Values estimated by a neural network for materials that may not exist (not first-principles results)

crystal & functional & remark & predicted E$_{Tauc}$ [eV] \\
\hline
amorphous Si56Zr33Bi11 oxide & ML-r2SCAN with HSE06's shift & a learned potential made the glass; this method failed a lab check & 5.15 \\
amorphous Hf58Ti30Zr12 oxide & ML-r2SCAN with HSE06's shift & a learned potential made the glass; this method failed a lab check & 4.31 \\
Ge$_{4}$S$_{25}$Sb$_{22}$Se$_{49}$ glass & ML-r2SCAN with HSE06's shift & a learned potential made the glass; this method failed a lab check & 1.43 \\
Li$_{0.87}$Zr$_{0.13}$O$_{0.695}$ glass & ML-r2SCAN with HSE06's shift & a learned potential made the glass; this method failed a lab check & 5.17 \\
B$_{0.7}$P$_{0.3}$O$_{x}$N$_{y}$ glass (N/(N+O) = 0.28) & ML-r2SCAN with HSE06's shift & a learned potential made the glass; this method failed a lab check & 5.53 \\
ZrO$_{2}$-TiO$_{2}$-BaO glass (20 mol% TiO$_{2}$ and 11 mol% BaO, balance ZrO$_{2}$) & ML-r2SCAN with HSE06's shift & a learned potential made the glass; this method failed a lab check & 4.55 \\
SiO$_{2}$-HfO$_{2}$-WO$_{3}$ glass (37 mol% HfO$_{2}$ and 17 mol% WO$_{3}$, balance SiO$_{2}$) & ML-r2SCAN with HSE06's shift & a learned potential made the glass; this method failed a lab check & 4.46 \\
As$_{59}$Se$_{23}$Ta$_{18}$ glass & ML-r2SCAN with HSE06's shift & a learned potential made the glass; this method failed a lab check & 1.40 \\